A fitted model's guesses for possibly hypothetical materials

ordered Sb0.5P1.5Al (Cc, monoclinic), point defect Mg_Sb by an ML model of the study of a defect (r²SCAN, against HSE06's band edges) (remark: further charges may be stable) => ΔHf of the defect at EF = E_VBM + Eg/2 in its most favorable growth limit 1.10 eV
AgLaSe2 (P21/c, monoclinic), point defect Ag_i, in the growth limit that most favours this defect by ML-r²SCAN with HSE06 band edges (remark: further charges may be stable) => defect formation enthalpy with the Fermi energy at midgap 0.71 eV
AgBa2Sb (Fm-3m, cubic), point defect Sn_Sb, in the growth limit that most favours this defect by ML-r²SCAN+rVV10 with HSE06 band edges (remark: further charges may be stable) => defect formation enthalpy with the Fermi energy at midgap 0.19 eV
InHg2AgS4 (Cm, monoclinic), point defect Sn_In by an ML model of the study of a defect (r²SCAN+rVV10, against HSE06's band edges) (remark: further charges may be stable) => ΔHf of the defect at EF = E_VBM + Eg/2 in its most favorable growth limit -0.11 eV
KNaS (Pnma, orthorhombic), point defect Na_K, in the growth limit that most favours this defect by ML-r²SCAN+rVV10 with HSE06 band edges (remark: further charges may be stable) => defect formation enthalpy with the Fermi energy at midgap 0.08 eV
AlHg2KTe4 (I222, orthorhombic), point defect v_Te, in the growth limit that most favours this defect by ML-r²SCAN+rVV10 with HSE06 band edges (remark: further charges may be stable) => defect formation enthalpy with the Fermi energy at midgap 1.21 eV
MgAg2GeSe4 (I-4, tetragonal), point defect F_Se by an ML model of the study of a defect (r²SCAN+rVV10, against HSE06's band edges) (remark: further charges may be stable) => ΔHf of the defect at EF = E_VBM + Eg/2 in its most favorable growth limit 1.82 eV
ordered SnTe0.25S0.75 (Pm, monoclinic), point defect v_S, in the growth limit that most favours this defect by ML-r²SCAN with HSE06 band edges (remark: further charges may be stable) => defect formation enthalpy with the Fermi energy at midgap 1.28 eV
K2Zn6O7 (Pnnm), Co on Zn's site, in the growth that favours it most by ML-r²SCAN+rVV10 with HSE06 band edges (remark: further charges may be stable) => defect formation enthalpy with the Fermi energy at midgap 0.07 eV
LaNb3O9 (Pnma), Zn on La's site, in the growth that favours it most by ML-r²SCAN with HSE06 band edges (remark: further charges may be stable) => defect formation enthalpy with the Fermi energy at midgap 1.79 eV
CaSiO3 (monocalcium silicate) (P-1, triclinic), point defect La_Ca, in the growth limit that most favours this defect by ML-r²SCAN with HSE06 band edges (remark: further charges may be stable) => defect formation enthalpy with the Fermi energy at midgap -0.70 eV
NaCuIn2Te4 (I-4), interstitial Cu, in the growth that favours it most by ML-r²SCAN with HSE06 band edges (remark: further charges may be stable) => defect formation enthalpy with the Fermi energy at midgap 0.78 eV
OsTl2O5 (P63/m, hexagonal), point defect Cl_i by an ML model of the study of a defect (r²SCAN, against HSE06's band edges) (remark: further charges may be stable) => ΔHf of the defect at EF = E_VBM + Eg/2 in its most favorable growth limit 1.37 eV
Sr4SbAsO (I4mm, tetragonal), point defect Se_As, in the growth limit that most favours this defect by ML-r²SCAN+rVV10 with HSE06 band edges (remark: further charges may be stable) => defect formation enthalpy with the Fermi energy at midgap -0.19 eV
ZrSe2 (zirconium(IV) selenide) (P-3m1, trigonal), point defect As_Se, in the growth limit that most favours this defect by ML-r²SCAN+rVV10 with HSE06 band edges (remark: further charges may be stable) => defect formation enthalpy with the Fermi energy at midgap 1.02 eV
Ti4NdPrO11 (Pna21, orthorhombic), point defect Ti_Nd, in the growth limit that most favours this defect by ML-r²SCAN with HSE06 band edges (remark: further charges may be stable) => defect formation enthalpy with the Fermi energy at midgap 0.01 eV